Machine-learning estimates, not calculations

ML-predicted r²SCAN+rVV10 predicts that P-6m2 NbN(10-11) on I4/mmm TiAl3(101) has a work of separation of 3.14 J/m².

ML-predicted r²SCAN+rVV10 predicts that the P6_3mc GaN (10-10)/Pmn2_1 Cu3PSe4 (110) interface has a work of separation of 0.86 J/m².

ML-predicted r²SCAN+rVV10 gives the P6_3mc MgTe (10-10)/Fm-3m PbSe (111) interface a work of separation of 0.66 J/m².

ML-predicted r²SCAN+rVV10 predicts that Pa-3 PdAs2(111) on P63/mmc Co(0001) has a work of separation of 2.9 J/m².

ML-predicted r²SCAN+rVV10 gives the I4/mcm Zr2Ni (211)/I4/mmm In (101) interface a work of separation of 2.61 J/m².

ML-predicted r²SCAN+rVV10 predicts that the Fm-3m Pd (100)/Cmcm TiSi2 (010) interface has a work of separation of 4.47 J/m².

ML-predicted r²SCAN+rVV10 gives Ce(111) on HfSiO4(101) (zircon structure) (remark: this method failed a lab check: a work of adhesion's change between two substrates) a work of separation of 2.08 J/m².

ML-predicted r²SCAN+rVV10 gives the Fm-3m Pt (111)/I4/mcm Fe2B (211) interface a work of separation of 4.78 J/m².

ML-predicted r²SCAN+rVV10 gives I41md TaAs(001) on F-43m GaSb(100) (remark: this method failed a lab check: work of separation) a work of separation of 3.04 J/m².

ML-predicted r²SCAN+rVV10 gives Fm-3m DyH2(110) on P42/mnm MgF2(100) (remark: this method failed a lab check: work of separation) a work of separation of 0.73 J/m².

ML-predicted r²SCAN+rVV10 gives the P4/mmm NbRu (110)/Pm-3m Sc3InN (100) interface a work of separation of 3.9 J/m².

ML-predicted r²SCAN+rVV10 predicts that the V (110)/SnO2-ended BaSnO3 (001) (cubic perovskite type) interface (remark: this method failed a lab check: a work of adhesion's change between two substrates) has a work of separation of 4.26 J/m².

ML-predicted r²SCAN+rVV10 gives the Fd-3m Ge (100)/Cmc2_1 Rb2Se3 (110) interface a work of separation of 0.69 J/m².

ML-predicted r²SCAN+rVV10 gives Ir(111) on VB(101) (CrB structure) (remark: this method has passed no lab check, and failed one on pairs that react) a work of separation of 4.65 J/m².

ML-predicted r²SCAN+rVV10 predicts that the P6/mmm ThNi2 (10-11)/P6_3/mmc Lu (10-11) interface has a work of separation of 2.9 J/m².

ML-predicted r²SCAN+rVV10 predicts that I4/mcm W5Si3(100) on Pca21 HfO2(100) (remark: this method failed a lab check: work of separation) has a work of separation of 1.85 J/m².